Approximate values from a learned model for possibly hypothetical materials (not simulated directly).

Within ML-r2SCAN with hybrid band edges, amorphous Nb0.8Ge0.2O1.6N0.4 on GaN (remark: a learned potential made the glass; this method failed a lab check) is found to have an electron barrier of 0.47 eV.

Within ML-r2SCAN with HSE06's shift, glassy SiO2–TiO2 (69 mol% SiO2, 31 mol% TiO2) (remark: a learned potential made the glass; this method failed a lab check) is found to have an estimated Tauc gap of 4.82 eV.

amorphous Ge34Te58S8 was studied in an ML model of a learned potential, where its density equals 5.07 g/cm³.

Within ML-HSE06 + spin-orbit coupling, GaSb/Al0.5625Ga0.4375As0.375Sb0.625 on In0.25Al0.75Sb(001) (remark: this method failed a lab check) is found to have an electron barrier from the first layer into the second of 0.21 eV.